Predictions of a model fitted to DFT:

We ran ML-HSE06 with spin–orbit coupling on the Al<sub>0.75</sub>Ga<sub>0.25</sub>As/In<sub>0.1875</sub>Al<sub>0.5</sub>Ga<sub>0.3125</sub>As heterojunction, pseudomorphic on GaAs(001) (remark: this method failed a lab check) and found that its valence band offset (Al<sub>0.75</sub>Ga<sub>0.25</sub>As relative to In<sub>0.1875</sub>Al<sub>0.5</sub>Ga<sub>0.3125</sub>As) is -0.2 eV. When interstitial Cd in Cd2SiO4 (space group I4/mmm) is calculated with ML-HSE (remark: further charges may be stable), the ε(+1/0) − E<sub>v</sub> is 2.8 eV. When amorphous Sb47Ta38Ti15 oxide is calculated with ML-r²SCAN (remark: a learned potential made the glass), the formation energy per atom is -2.3 eV atom⁻¹. We ran an ML model of a dielectric-dependent hybrid with spin–orbit coupling on β-Al0.5In0.5GaO3/β-In0.25Ga1.75O3 on β-Al1.5In0.5O3(001) (remark: this method failed a lab check) and found that its valence band offset (β-Al<sub>0.5</sub>In<sub>0.5</sub>GaO<sub>3</sub> relative to β-In<sub>0.25</sub>Ga<sub>1.75</sub>O<sub>3</sub>) is 0.2 eV. When Ga migration by the interstitial mechanism in YTi2Ga4 (space group I4/mmm) (path: the easiest) is calculated with ML-r²SCAN on a learned potential's paths, the diffusion energy barrier is 0.3 eV. When amorphous strontium boron tin silicon oxynitride (Sr<sub>0.36</sub>B<sub>0.31</sub>Sn<sub>0.2</sub>Si<sub>0.13</sub>O<sub>0.871</sub>N<sub>0.41</sub>) is calculated with ML-r²SCAN+rVV10 (remark: a learned potential made the glass), the elastic modulus (E) is 64 GPa. We ran ML-r²SCAN on ScV5Ru6 (space group Cmmm) and found that its plasma frequency ω<sub>p</sub> is 4.0 eV. When the β-Al<sub>0.25</sub>Ga<sub>1.75</sub>O<sub>3</sub>/β-Al<sub>0.75</sub>In<sub>0.5</sub>Ga<sub>0.75</sub>O<sub>3</sub> heterojunction, pseudomorphic on β-Al<sub>0.75</sub>Ga<sub>1.25</sub>O<sub>3</sub>(010) is calculated with an ML model of a dielectric-dependent hybrid with spin–orbit coupling (remark: this method failed a lab check), the conduction band offset (β-Al<sub>0.75</sub>In<sub>0.5</sub>Ga<sub>0.75</sub>O<sub>3</sub> relative to β-Al<sub>0.25</sub>Ga<sub>1.75</sub>O<sub>3</sub>) is -0.4 eV. We ran ML-r²SCAN+rVV10 on a-Bi<sub>0.65</sub>Al<sub>0.3</sub>La<sub>0.05</sub>O<sub>x</sub> (remark: a learned potential made the glass) and found that its density is 7.2 g/cm3. When Al1 Ga2 Te3 (space group C2/m) is calculated with ML-HSE, the optical permittivity ε<sub>opt</sub> is 7.7. When mercury(II) tungstate (HgWO<sub>4</sub>) (space group P2/c) is calculated with ML-HSE, the estimated bandgap energy is 3.8 eV. When MoIr3 on α-Ga2O3(0001) is calculated with ML-r²SCAN, the interfacial energy per unit area (γ<sub>int</sub>) is 2.5 J/m².